Machine-learning estimates, not calculations

According to ML-predicted r2SCAN+rVV10, R-3m PdCoO2(0001) on Ibam V6Si5(110) has an ideal work of separation of 5.14 J m-2.
At the ML-predicted r2SCAN+rVV10 level, Pm(0001) [P6₃/mmc]/Hf(101̄0) [P6₃/mmc] shows an ideal work of separation of 2.81 J m-2.
At the ML-predicted r2SCAN+rVV10 level, a film of Rh(111) on V-terminated V₃Si(001) (remark: this method has passed no lab check, and failed one on pairs that react) shows an ideal work of separation of 5.03 J m-2.
According to ML-predicted r2SCAN+rVV10, P63/mmc Ti(10-11) on Pmc21 AlInN2(110) [wurtzite (10-10)] (remark: this method failed a lab check: work of separation) has an ideal work of separation of 3.43 J m-2.
At the ML-predicted r2SCAN+rVV10 level, ZnF₂(110) [P4₂/mnm]/InBr(010) [Cmcm] shows an ideal work of separation of 0.39 J m-2.
At the ML-predicted r2SCAN+rVV10 level, Mg₂Ge(110) [Fm3̄m]/AlP(110) [F4̄3m] shows an ideal work of separation of 1.05 J m-2.
According to ML-predicted r2SCAN+rVV10, Ti₂O₃(0001) [R3̄c]/YB₁₂(111) [Fm3̄m] has an ideal work of separation of 2.87 J m-2.
According to ML-predicted r2SCAN+rVV10, LaMg₂(110) [Fd3̄m]/Ta₆S(101̄) [C2/c] has an ideal work of separation of 2.42 J m-2.
At the ML-predicted r2SCAN+rVV10 level, Au(100) [Fm3̄m]/RbLuS₂(0001) [R3̄m] (remark: this method failed a lab check: work of separation) shows an ideal work of separation of 0.43 J m-2.
At the ML-predicted r2SCAN+rVV10 level, TlInS₂(0001) [P6₃/mmc]/Ge(110) [Fd3̄m] shows an ideal work of separation of 0.57 J m-2.
According to ML-predicted r2SCAN+rVV10, YNi₂(100) [Fd3̄m]/TiC(100) [Fm3̄m] has an ideal work of separation of 2.93 J m-2.
According to ML-predicted r2SCAN+rVV10, Pd(111) [Fm3̄m]/TaVO₅(101) [Pnma] (remark: this method failed a lab check: work of separation) has an ideal work of separation of 0.75 J m-2.
According to ML-predicted r2SCAN+rVV10, CrB₄(100) [Pnnm]/Co₂Si(100) [Pnma] has an ideal work of separation of 5.81 J m-2.
According to ML-predicted r2SCAN+rVV10, CsHgF₃(100) [Pm3̄m]/FeSi(100) [P2₁3] has an ideal work of separation of 1.93 J m-2.
According to ML-predicted r2SCAN+rVV10, BaSb₂O₆(101̄2) [P3̄1m]/AlF₃(011̄2) [R3̄c] has an ideal work of separation of 1.07 J m-2.
At the ML-predicted r2SCAN+rVV10 level, Tc(101̄1) [P6₃/mmc]/CuAlS₂(101) [I4̄2d] (remark: this method failed a lab check: work of separation) shows an ideal work of separation of 2.3 J m-2.
At the ML-predicted r2SCAN+rVV10 level, WSi₂(001) [I4/mmm]/CaCl₂(100) [Pnnm] (remark: this method failed a lab check: work of separation) shows an ideal work of separation of 0.45 J m-2.
According to ML-predicted r2SCAN+rVV10, TiAl(001) [P4/mmm]/NbTe₂(101̄) [C2/m] has an ideal work of separation of 2.11 J m-2.
According to ML-predicted r2SCAN+rVV10, TaSe₃(001) [P2₁/m]/BiGaO₃(010) [Pcca] (remark: this method failed a lab check: work of separation) has an ideal work of separation of 0.32 J m-2.
At the ML-predicted r2SCAN+rVV10 level, Hf(101̄0) [P6₃/mmc]/SrMg₂As₂(101̄1) [P3̄m1] (remark: this method failed a lab check: work of separation) shows an ideal work of separation of 1.62 J m-2.
According to ML-predicted r2SCAN+rVV10, V₃S(100) [I4̄2m]/CaO₂(001) [I4/mmm] (remark: this method failed a lab check: work of separation) has an ideal work of separation of 6.67 J m-2.
At the ML-predicted r2SCAN+rVV10 level, Fm-3m Xe(111) on C2221 Y3TaO7(110) shows an ideal work of separation of 0.24 J m-2.
At the ML-predicted r2SCAN+rVV10 level, Pb(110) [Fm3̄m]/NbGa₃(101) [I4/mmm] shows an ideal work of separation of 1.7 J m-2.
According to ML-predicted r2SCAN+rVV10, Cu₃Au(110) [Pm3̄m]/Y₃TaO₇(100) [C222₁] (remark: this method failed a lab check: work of separation) has an ideal work of separation of 1.24 J m-2.